All results below come from a machine-learned surrogate that estimates what the named method would give; none is a calculation or measurement. Some random noise has been added.

Entry for a vacant site bordered by two Te and one Se in substitutional positions in diamond cubic silicon (remark: all defects neutral): ML-predicted HSE06 total cluster binding energy = 7.9 eV.
Density functional theory with ML-predicted HSE06 puts the pair binding energy (neutral defects, energy cost of separating the pair) for the Be<sub>Ge</sub>-Cr<sub>i</sub> complex in Ge at 1.7 eV.
For the complex formed when the Hf interstitial joins a monovacancy with two C substituted in its first shell in germanium, the neutral-interstitial binding energy at the ML-predicted HSE06 level of theory is about 6.1 eV.
Modelling the Ca$_\text{Ge}$-Sc$_\text{Si}$ associate in zinc-blende SiGe (atomically ordered alloy) with ML-predicted HSE06, one finds that the binding energy (positive if they attract) (between neutral defects) is 2.2 eV.
For the defect in diamond-cubic Ge made by adding a single Cr interstitial to the MgV cluster (remark: all defects neutral), the interstitial-to-cluster binding energy expected from ML-predicted HSE06 is 2.1 eV.
Turning to the Ni–Ru complex (Ni(Ge)–Ru(i)) in zinc-blende SiGe (F-43m, modeled as an ordered alloy), the ML-predicted HSE06 E_bind for neutral pair from neutral constituents (energy released on pairing) amounts to about 1.8 eV.
With exchange and correlation described by ML-predicted HSE06, the binding energy Eb (isolated defects minus complex) for neutral defects for Sc_Ge-Zr_Si in zinc blende Si0.5Ge0.5 (atomically ordered alloy) is about 1.8 eV.
In the case of a vacancy with four In on neighbouring lattice sites in diamond cubic silicon (Fd-3m) after capturing one Ni atom in an interstitial position, the interstitial trapping energy (energy before capture minus energy after, neutral charge states throughout) from ML-predicted HSE06 is about 1.1 eV.
For the association energy (neutral pair from neutral constituents, energy released on pairing) of Ag on Ge's site next to In on Si's site in zinc-blende SiGe (F-43m, an ordered alloy), ML-predicted HSE06 yields 0.8 eV.
Note that the ML-predicted HSE06 overall binding energy for a single Ge2Al2V defect in diamond cubic Si (Fd-3m) (remark: all defects neutral) is 3.0 eV.
System: a Mnᵢ-Mg_Ge pair in zinc-blende Si₀.₅Ge₀.₅ (ordered alloy); functional: ML-predicted HSE06; pair binding energy for neutral pair from neutral constituents (energy cost of separating the pair): 1.93 eV.
Q: What is the ML-predicted HSE06 binding energy (positive if they attract) (between neutral defects) for Li on Ge's site next to vanadium on Si's site in zinc-blende SiGe (F-43m, an ordered alloy)? A: 3.1 eV.
For the pair binding energy (energy cost of separating the pair) for neutral pair from neutral constituents of Ga on Ge's site next to interstitial Hf in diamond-cubic Ge (Fd-3m), ML-predicted HSE06 yields 1.0 eV.
In the ML-predicted HSE06 description of a Zr-on-Ge substitution adjacent to a Sr-on-Si substitution in zinc-blende Si0.5Ge0.5 (ordered arrangement of the alloy atoms), the complex binding energy (positive if bound) for neutral pair from neutral constituents is 2.69 eV.
